Properties predicted by machine learning for real and hypothetical materials (not simulated directly).

compound; space group; case; theory; remark; result
Cs2TlInF6; P21; -; ML-r2SCAN+U and HSE06; -; optical permittivity ε_opt 2.46
LiS2TlZn; I-4m2, #119; Tl vacancy hopping, ion charge: 2, path: the easiest; ML-r2SCAN+rVV10 on a learned potential's paths; -; E_m 0.73 eV
Zr3Sr on amorphous ZrO2 with 4.5 O/nm² between them; -; -; ML-DFT-r2SCAN; a learned potential made the glass; unrelaxed W_ad 3.54 J m⁻²
BaYZn2Pt2; P63/mmc; -; ML-DFT-r2SCAN; -; incompressibility 72 GPa
Ti2Pt3; P-3; -; ML-DFT-r2SCAN; -; intrinsic resistivity at 300 K 70 micro-ohm cm
Be3Ge3O13Zn4; P-43n, #218; -; ML-DFT-r2SCAN; -; isotropic average of the lattice thermal conductivity tensor at 300 K without isotopic disorder (phonon Boltzmann equation, r2SCAN meta-GGA) 17.5 W/mK
PbPoNb2O6N2; P-1; -; ML-DFT-r2SCAN; -; high-frequency dielectric constant ε_∞ (r2SCAN) 6.70
B4CaSe7; P-43m, #215; point defect Na_Ca, defect formation energy minimized over growth conditions; ML-r2SCAN with HSE06 band edges; further charges may be stable; formation energy (E_F = E_g/2) -0.62 eV
Sr2ZnSbP; P21/m; (30-1) surface, from the bulk band edges; ML-DFT-r2SCAN; -; ionisation energy 3.45 eV
Mn; Im-3m; dilute As solute; ML-DFT-r2SCAN; -; impurity solution energy relative to its pure element -0.39 eV
CdBeTe2; P-4m2; (001) surface; ML-r2SCAN+rVV10; -; surface energy per unit area 0.59 J m⁻²
Cd2Li6O6Pb; R-3, #148; -; ML-DFT-r2SCAN; -; electron effective mass 0.79 m_e